Ca3LaYN4 (space group P21/c) by ML-hybrid DFT (HSE06) → estimated band gap 1.78 eV
orthorhombic Bi2MgCa2 (space group Cmc2_1) by ML-hybrid DFT (HSE06) → estimated band gap 0.83 eV
orthorhombic ZnB5C8N11 (space group Pmna) by ML-DD-RSH-CAM → estimated band gap 6.79 eV
rhombohedral Ag3Fe2P3O12 (space group R-3) by ML-hybrid DFT (HSE06) → estimated band gap 3.07 eV
rhombohedral barium hexafluorostannate (space group R-3m) by ML-DD-RSH-CAM with spin-orbit coupling → estimated band gap 11.12 eV
monoclinic MnAg2CS2F6 (space group C2/m) by ML-hybrid DFT (HSE06) → estimated band gap 3.11 eV
monoclinic CaBSbO5 (space group P2_1/c) by ML-DD-RSH-CAM with spin-orbit coupling → estimated band gap 6.73 eV
Ge3SbS7 (space group Aea2) by ML-DD-RSH-CAM with spin-orbit coupling → estimated band gap 2.72 eV
triclinic Ni24Cu3BiGd11K (space group P1) by ML-hybrid DFT (HSE06) → estimated band gap 0.00 eV
triclinic Ir6Sc17CuO36 (space group P1) by ML-GW (G₀W₀@r2SCAN) → estimated band gap 1.43 eV
Er2Si2O7 (space group C2/m) by ML-hybrid DFT (HSE06) (remark: 4f levels left out) → estimated band gap 6.67 eV
orthorhombic NbRb2FrSe4 (space group Pbcn) by ML-hybrid DFT (HSE06) → estimated band gap 2.81 eV
rhombohedral PdNa2Br6 (space group R-3) by ML-hybrid DFT (HSE06) → estimated band gap 1.94 eV
PbBrF (space group P4/nmm) by ML-hybrid DFT (HSE06) → estimated band gap 3.78 eV
triclinic ordered Ba4BeGe0.5Si2.5Ac2O14 (space group P1) by ML-G0W0 with spin-orbit coupling → estimated band gap 6.85 eV
orthorhombic Bi6O6SeBr4 (space group Amm2) by ML-hybrid DFT (HSE06) → estimated band gap 2.10 eV
rhombohedral ZrMgLu3Te5 (space group R-3) by ML-hybrid DFT (HSE06) → estimated band gap 0.00 eV
NaSr4Ru3O12 (space group P21/c) by ML-hybrid DFT (HSE06) → estimated band gap 2.13 eV
BiSb2Se5 (space group P63/mmc) by ML-hybrid DFT (HSE06) → estimated band gap 0.00 eV
hexagonal AgCuSr2As2 (space group P-6m2) by ML-HSEsol → estimated band gap 0.49 eV
monoclinic magnesium phosphide (space group C2/m) by ML-hybrid DFT (HSE06) → estimated band gap 2.11 eV
orthorhombic B3PS3 (space group C222_1) by ML-hybrid DFT (HSE06) → estimated band gap 2.24 eV
monoclinic ordered Ba0.5Sr0.5Ag2TeS (space group C2/m) by ML-hybrid DFT (HSE06) → estimated band gap 1.48 eV
triclinic Mn3ScGd3Cs4Se11 (space group P-1) by ML-hybrid DFT (HSE06) → estimated band gap 2.64 eV